According to ML-r2SCAN+rVV10, amorphous Ge₀.₁₂Si₀.₁₇Te₀.₁₆Se₀.₅₅ (remark: a learned potential made the glass) has a per-atom formation energy of -0.24 eV per atom. According to ML-DFT (r2SCAN), SrNi2P4 (space group I4/mmm) has a Drude plasma frequency of 3.39 eV. According to ML-DFT (r2SCAN), the dilute limit of Ge doping in copper (Cu) has a solution energy E_sol (elemental solute reference) of 0.05 eV. According to ML-DFT (r2SCAN), (V,Po)Ox-inserted amorphous SiO₂/HfO₂ (inserted cations: 50% V, 50% Po) (remark: a learned potential made the glass; this method failed a lab check; the HfO2 is largely crystalline) has a gate threshold voltage shift of -0.766 V. At the ML-r2SCAN+rVV10 level, amorphous W50Mo41Y9 oxide (remark: a learned potential made the glass) shows a density ρ of 5.09 g/cc. At the ML-DFT (r2SCAN) level, Cu-doped Rh at 650 K shows an intergranular segregation free energy of -0.24 eV. At the ML-DFT (r2SCAN) level, tantalum cobalt silicide (Ta₂Co₃Si₅) (space group Cmcm, orthorhombic) shows a modulus of rigidity of 128 GPa. According to ML-DFT (r2SCAN), SbP4 (space group P2/m) has a room-temperature resistivity of 43.5 uOhm cm. According to ML-r2SCAN+U, ordered Hf₀.₅Zr₀.₅MgNiO₄ (space group P-1, triclinic) has an average electron effective mass of 2.73 m0. At the ML-DFT (r2SCAN) level, the (11-20) surface plane of chromium molybdenum sulfide (CrMo₆S₈) (space group R-3, rhombohedral) shows an adsorption energy E_ads of S at the r2SCAN level of -0.37 eV. At the ML-DFT (r2SCAN) level, amorphous Sb40Sc33La27 oxynitride with 14% N (remark: a learned potential made the glass) shows a ΔE_form of -2.56 eV per atom. At the ML-HSE06+SOC level, In0.875Ga0.125As/In0.25Al0.75As on GaAs(001) (remark: this method failed a lab check) shows a valence band offset ΔEv (positive if lower in In₀.₂₅Al₀.₇₅As) of 0.60 eV. According to ML-r2SCAN+rVV10, LiCl(100) (Fm-3m) with an YNiSb(100) (F-43m) overlayer (remark: this method failed a lab check) has a work of separation (WoS) of 0.61 J m⁻². According to ML-DFT (r2SCAN), Ti on 3C-SiC(001) has an interfacial energy σ of 0.26 J m⁻². According to ML-HSE06+SOC, In0.5Al0.3125Ga0.1875Sb/InP on InP(001) (remark: this method failed a lab check) has a conduction band offset ΔEc (positive if lower in In₀.₅Al₀.₃₁₂₅Ga₀.₁₈₇₅Sb) of -0.43 eV. According to ML-DFT (r2SCAN), lithium indium sulfide (Li₃InS₃) (space group R-3, rhombohedral) has a static εr of 12.7. According to ML-DFT (r2SCAN), the (112) surface plane of Sr-Ga compound Sr₅Ga₄ (space group I4/mmm, tetragonal) has a workfunction of 2.44 eV. According to ML-hybrid DFT (HSE06), the (100) surface plane of calcium telluride (CaTe) (space group F-43m, cubic) (from the bulk band edges) has an E_vac − E_VBM of 6.45 eV. According to ML-DFT (r2SCAN), tantalum chromium phosphide (TaCrP₄) (space group Cm, monoclinic) has a bulk modulus of 148 GPa. According to ML-DFT (r2SCAN), the Y-Mn-Al compound Y₆MnAl₅ (space group Cmmm, orthorhombic) has a Drude plasma frequency of 2.76 eV. According to ML-r2SCAN+rVV10, scandium zinc lead selenide (Sc₄ZnPbSe₈) (space group I4/m, tetragonal) has a mean κ_lat at 300 K with no phonon–isotope scattering (r2SCAN phonon BTE) of 1.56 W/(m·K). According to ML-r2SCAN+rVV10, a neutral S vacancy in Zn4TeS3 (space group I-42m) (S-rich) has a ΔEf of 3.95 eV. At the ML-r2SCAN+U level, nickel iron aluminum oxide (NiFeAlO₄) (space group P4₁22, tetragonal) shows an estimated bandgap of 2.15 eV. At the ML-DFT (r2SCAN) level, the V_C (q = 0) defect in iron platinum carbide (Fe₃PtC) (space group Pm-3m, cubic) (under carbon-rich conditions) shows a ΔEf of -0.05 eV.